Estimates only: a machine-learned model predicted what each named method would give, and no value below is a calculation or measurement. Some random noise has been added.

We consider Cu(111) in contact with HfO2(-111) (baddeleyite structure) across an interface containing C at an areal density of 8.0 nm^-2 (remark: this method failed a lab check: a work of adhesion's change between two substrates), for which the ML-predicted r2SCAN+rVV10 relaxed separation work (lower of the values for leaving the impurity on the film or on the substrate) is 1.1 J/m².
Turning to silicon with a single N atom replacing Si sitting right next to Ru at an interstitial site, the ML-predicted HSE06 neutral-pair binding energy amounts to 2.1 eV.
For an interstitial Cu atom where TiSi meets SiGe(001) (remark: an idealized interface), we find the ML-predicted r2SCAN segregation energy (best interface site versus semiconductor bulk, negative values favour pile-up) to be -2.21 eV.
For the relaxed separation work for the Ni(111)/ZrO2(100) (polar orthorhombic hafnia structure) junction incorporating C at a coverage of 0.27 ML (remark: not checked against measurements), the ML-predicted r2SCAN value is 1.0 J/m².
